Approximate values from a learned model for possibly hypothetical materials.

| crystal | method | remark | n-type SBH [eV] |
|---|---|---|---|
| Pt7Cu/ZnO(0001) contact | ML-r²SCAN with HSE06 band edges | this method failed a lab check | 1.01 |
| Rh2P/6H-SiC(0001) contact | ML-r²SCAN with HSE06 band edges | this method failed a lab check | 1.11 |
| SnP3/Ge(111) contact | ML-r²SCAN with HSE06 band edges | this method failed a lab check | 0.42 |
| Rh2Sn/ZnO(0001) contact | ML-r²SCAN with HSE06 band edges | this method failed a lab check | -0.04 |
| Hf5Ge3/InP(001) contact | ML-r²SCAN with HSE06 band edges | this method failed a lab check | 0.40 |
| ZrOs2 on Ge(111) | ML-r²SCAN with HSE06 band edges | this method failed a lab check | 0.46 |
| ScB2/In2AsP(001) contact | ML-r²SCAN with HSE06 band edges | this method failed a lab check | -0.12 |
| HfN on AlAs(001) | ML-r²SCAN with HSE06 band edges | this method failed a lab check | 0.99 |
| Ca5Au2/ZnO(0001) contact | ML-r²SCAN with HSE06 band edges | this method failed a lab check | -0.37 |
| NiAs2/ZnTe(001) contact | ML-r²SCAN with HSE06 band edges | this method failed a lab check | 1.44 |
| Y2C/Cd2SeTe(001) contact | ML-r²SCAN with HSE06 band edges | this method failed a lab check | -0.30 |
| Sc3RuC4/O-terminated diamond(111) contact | ML-r²SCAN with HSE06 band edges | this method failed a lab check | 3.89 |